Machine-learning estimates, not calculations

surrogate HSE06 predicts that Li on Hf's site next to Sc on Hf's site in monoclinic HfO2 (P21/c) has a binding energy (positive if they attract) (Li_Hf(0) + Sc_Hf(-1) → Li_Hf–Sc_Hf(-1)) of 0.44 eV.

estimated HSE06 predicts that a nearest-neighbor In(Al)–C(O) pair in theta-Al2O3 (C2/m, #12) (remark: shallow levels aren't counted) has a transition level below conduction band (0/-1) of 2.99 eV.

surrogate HSE06 gives a vanadium interstitial neighboring In incorporated on the Ga sublattice in zincblende GaAs a binding energy (positive if they attract) (Fermi level at the conduction band's bottom) of 0.09 eV.

ML-r2SCAN predicts that Sb migration by the interstitial mechanism in C (Fd-3m) (diamond-cubic, charge -1) has a migration barrier of 4.57 eV.